Surrogate-model predictions for materials that may not exist (not calculations).

Q: What does ML-r2SCAN+rVV10 give for Ga(010) on SrVO3(110) (cubic perovskite structure) (remark: this method failed a lab check)?
A: The work of separation is 0.95 J/m².

Q: What does ML-r2SCAN+rVV10 give for a Pb(001) coating on SiO2(0001) (quartz type) (remark: this method failed a lab check)?
A: The work of separation is 0.21 J/m².

Task: estimate the ML-r2SCAN+rVV10 result for a V(110) coating on fluorite-structured CdF2(111) (remark: this method failed a lab check).
Answer: work of separation 2.22 J/m²

Q: What does ML-r2SCAN+rVV10 give for AgMg(110) on HfSi(210) (FeB structure) (remark: this method failed a lab check)?
A: The work of separation is 2.04 J/m².

Task: estimate the ML-r2SCAN+rVV10 result for a La(111) coating on pseudobrookite-structured Ta3N5(110) (remark: this method failed a lab check).
Answer: work of separation 2.42 J/m²

Task: estimate the ML-r2SCAN+rVV10 result for a Cu(001) coating on fluorite-structured SrF2(110) (remark: this method failed a lab check).
Answer: work of separation 0.49 J/m²

Q: What does ML-r2SCAN+rVV10 give for a Pb(001) coating on S-terminated 211 MAX-structured Ti2SC(0001) (remark: this method failed a lab check)?
A: The work of separation is 0.99 J/m².

Task: estimate the ML-r2SCAN+rVV10 result for a Na(110) coating on wolframite-structured MgWO4(010) (remark: this method failed a lab check).
Answer: work of separation 0.57 J/m²

Q: What does ML-r2SCAN+rVV10 give for an Al3Sc(111) coating on Pt-terminated delafossite-structured PtCoO2(0001) (remark: this method failed a lab check)?
A: The work of separation is 5.70 J/m².

Task: estimate the ML-r2SCAN+rVV10 result for Re(0001) on SrMoO4(001) (scheelite structure) (remark: this method failed a lab check).
Answer: work of separation 1.08 J/m²

Task: estimate the ML-r2SCAN+rVV10 result for a Ni(001) coating on TiSi2(001) (C49 type) (remark: this method failed a lab check).
Answer: work of separation 4.65 J/m²

Q: What does ML-r2SCAN+rVV10 give for a Rh(001) coating on Ca-terminated orthorhombic perovskite-structured CaZrO3(010) (remark: this method failed a lab check)?
A: The work of separation is 1.49 J/m².

Task: estimate the ML-r2SCAN+rVV10 result for Re(0001) on Ni2B(101) (CuAl2 structure) (remark: this method failed a lab check).
Answer: work of separation 4.94 J/m²

Q: What does ML-r2SCAN+rVV10 give for a CuPd(110) coating on molybdenum disilicide-structured WSi2(110) (remark: this method failed a lab check)?
A: The work of separation is 3.90 J/m².

Q: What does ML-r2SCAN+rVV10 give for Sn(100) on YAlO3(100) (orthorhombic perovskite structure) (remark: this method failed a lab check)?
A: The work of separation is 0.74 J/m².

Task: estimate the ML-r2SCAN+rVV10 result for a V(110) coating on CrB-structured TaB(101) (remark: this method failed a lab check).
Answer: work of separation 5.09 J/m²